Crystal	Method	Remark	Ideal work of separation [J/m2]
Cu (001)/Mo5Si3 (101) (W5Si3 structure)	ML-r2SCAN+rVV10	this method failed a lab check	3.6
Au (001)/CaTiO3 (100) (orthorhombic perovskite structure)	ML-r2SCAN+rVV10	this method failed a lab check	0.8
Pt(111) on TaSi2(10−11) (C40 structure)	ML-r2SCAN+rVV10	this method failed a lab check	4.6
Ag(111) on SrF2(110) (fluorite structure)	ML-r2SCAN+rVV10	this method failed a lab check	0.4
RuAl (110)/LaOCl (001) (matlockite structure)	ML-r2SCAN+rVV10	this method failed a lab check	0.5
Mg (0001)/ReB2 (11−20) (rhenium diboride structure)	ML-r2SCAN+rVV10	this method failed a lab check	3.1
Sr(001) on LaScO3(100) (orthorhombic perovskite structure)	ML-r2SCAN+rVV10	this method failed a lab check	0.9
Na (110)/LiNbO3 (11−20) (lithium niobate structure)	ML-r2SCAN+rVV10	this method failed a lab check	0.8
Ag(001) on LiYF4(112) (scheelite structure)	ML-r2SCAN+rVV10	this method failed a lab check	0.4
Pt (001)/MgCO3 (10−14) (calcite structure)	ML-r2SCAN+rVV10	this method failed a lab check	0.6
Ca (001)/ZrSiO4 (101) (zircon structure)	ML-r2SCAN+rVV10	this method failed a lab check	1.6
Sc(0001) on B-ended Mo2B(001) (CuAl2 structure)	ML-r2SCAN+rVV10	this method failed a lab check	4.2
TiAl (101)/Ta2O5 (111) (B-type pentoxide structure)	ML-r2SCAN+rVV10	this method failed a lab check	1.8
Fe(110) on Sn-ended Ti2SnC(0001) (211 MAX structure)	ML-r2SCAN+rVV10	this method failed a lab check	3.3
Re (0001)/RhSi (110) (FeSi structure)	ML-r2SCAN+rVV10	this method failed a lab check	4.0
Os (0001)/BaF2 (111) (fluorite structure)	ML-r2SCAN+rVV10	this method failed a lab check	0.6